# A fitted model's guesses

ML-DFT (r2SCAN) predicts that Lu1 Mo1 O12 P3 [R-3, no. 148] has a conduction-band effective mass of 3.4 m0.

ML-DFT (r2SCAN) predicts that potassium perchlorate [P-1, no. 2] has a conduction-band effective mass of 0.67 m0.

ML-DFT (r2SCAN) predicts that RbTl3Os2F12 (rubidium thallium osmium fluoride) [Pnma, no. 62] has a conduction-band effective mass of 34 m0.

ML-DFT (r2SCAN) gives Pb3O(OH)2I2 [C2/m] a conduction-band effective mass of 0.52 m0.

ML-DFT (r2SCAN) predicts that O47 Pd1 Sb32 [P1, no. 1] has a conduction-band effective mass of 12.0 m0.

ML-DFT (r2SCAN) predicts that AcTaO4 (actinium tantalum oxide) [Pbca, no. 61] has a conduction-band effective mass of 1.15 m0.

ML-r2SCAN+rVV10 predicts that Ge1 Mg1 S2 Te2 Zn1 [C2/c, no. 15] has a conduction-band effective mass of 0.44 m0.

ML-r2SCAN+U predicts that LaSc2Mn3Cr2O12 [Im-3] has a conduction-band effective mass of 2.46 m0.

ML-r2SCAN+rVV10 gives C12H7Cl4NO2S [P-1, no. 2] a conduction-band effective mass of 7.0 m0.

ML-DFT (r2SCAN) gives ordered Mg0.25Zn0.75TiO3 [R3, no. 146] a conduction-band effective mass of 4.3 m0.

ML-r2SCAN+rVV10 predicts that PtAl2V2Te7 (platinum aluminum vanadium telluride) [P-3m1, no. 164] has a conduction-band effective mass of 1.58 m0.

ML-r2SCAN+rVV10 predicts that Rb3NbTeS3 [R3m] has a conduction-band effective mass of 1.74 m0.

ML-r2SCAN+rVV10 gives C10H8I3Zn2Sb [P-1, no. 2] a conduction-band effective mass of 2.00 m0.

ML-r2SCAN+rVV10 predicts that Cl20 I2 Lu1 Np1 [C2, no. 5] has a conduction-band effective mass of 18.0 m0.

ML-r2SCAN+rVV10 gives FrInCdCl6 [P312] a conduction-band effective mass of 0.63 m0.

ML-r2SCAN+rVV10 predicts that B6 Be3 La2 O15 [Cc, no. 9] has a conduction-band effective mass of 23.2 m0.

ML-r2SCAN+rVV10 predicts that C36H26N8 [Pnma] has a conduction-band effective mass of 5.1 m0.

ML-DFT (r2SCAN) predicts that Ca1 H1 Mg1 Sb1 [R-3m, no. 166] has a conduction-band effective mass of 0.46 m0.

ML-r2SCAN+rVV10 predicts that Au1 Cu7 La8 S8 Te8 [R-3m, no. 166] has a conduction-band effective mass of 0.76 m0.

ML-DFT (r2SCAN) gives NaPbSeF [P4/nmm] a conduction-band effective mass of 0.29 m0.

ML-r2SCAN+rVV10 gives ordered Hg0.5Mg0.5S [Pnma, no. 62] a conduction-band effective mass of 0.28 m0.

ML-r2SCAN+rVV10 gives F8 Ge2 Sn1 [C2/m, no. 12] a conduction-band effective mass of 1.12 m0.

ML-DFT (r2SCAN) gives AgGa5S8 (silver gallium sulfide) [F-43m, no. 216] a conduction-band effective mass of 0.150 m0.

ML-r2SCAN+rVV10 gives CaTa4O11 (calcium tantalum oxide) [P6_322, no. 182] a conduction-band effective mass of 2.9 m0.

ML-r2SCAN+rVV10 gives ordered CsGdTe0.5S1.5 [P3m1, no. 156] a conduction-band effective mass of 0.57 m0.

ML-r2SCAN+U+rVV10 predicts that Tl2SrMgCl6 (thallium strontium magnesium chloride) [P-1, no. 2] has a conduction-band effective mass of 0.65 m0.

ML-r2SCAN+rVV10 gives Br2 C10 Mg8 N2 Zn1 [C2/c, no. 15] a conduction-band effective mass of 0.78 m0.

ML-r2SCAN+rVV10 gives KNaIrI6 (potassium sodium iridium iodide) [P-31c, no. 163] a conduction-band effective mass of 4.6 m0.

ML-r2SCAN+rVV10 gives C22H24Fe2O16 [P-1, no. 2] a conduction-band effective mass of 5.8 m0.

ML-r2SCAN+rVV10 gives RbCd2InBr6 (rubidium cadmium indium bromide) [C2/c, no. 15] a conduction-band effective mass of 0.74 m0.

ML-r2SCAN+rVV10 gives C8H3I3Br2O2 [P-1, no. 2] a conduction-band effective mass of 3.8 m0.

ML-DFT (r2SCAN) predicts that YLu8Al3C9 (yttrium lutetium aluminum carbide) [P6_3/mmc, no. 194] has a conduction-band effective mass of 0.40 m0.